Formula	Symmetry	System	Functional	Remark	Result
CaBiSiS4	C2/m	300 K	ML-DFT (r2SCAN)	-	κL (isotopically pure) 1.14 W/m-K
junction between In0.25Ga0.75Sb and Al0.5625Ga0.4375As0.4375Sb0.5625 grown on InP(001)	-	-	ML-HSE06 + SOC	this method failed a lab check	VBO (In0.25Ga0.75Sb − Al0.5625Ga0.4375As0.4375Sb0.5625) 0.76 eV
FrLi3Ca2Si2O8	Pm	Si-on-Li antisite defect	ML-r2SCAN with HSE06 band edges	further charges may be stable	(0/−) thermodynamic transition level above the valence band edge 5.30 eV
Li4CoGeO6	C2	-	ML-hybrid DFT (HSE06)	-	predicted band gap Eg 3.09 eV
BaCoF4(010)	Cmc2_1	-	ML-r2SCAN+rVV10	-	γ_surf 0.52 J m⁻²
Ca3Pd2	R-3	-	ML-DFT (r2SCAN)	-	unscreened plasma frequency 2.78 eV
In5P3S3	Cm	-	ML-DFT (r2SCAN)	-	r2SCAN electronic dielectric constant 7.33
Pb4OSe3	Pmn2_1	Se-on-Pb antisite defect	ML-r2SCAN with HSE06 band edges	further charges may be stable	(+/0) thermodynamic transition level above the valence band edge 0.26 eV